Estimates from a network trained on simulations.

Task: estimate the ML-r2SCAN+rVV10 with HSE06 band edges result for 1L BiOI supported on Ir (100) (remark: this method failed a lab check).
Answer: φ_Bn -0.34 eV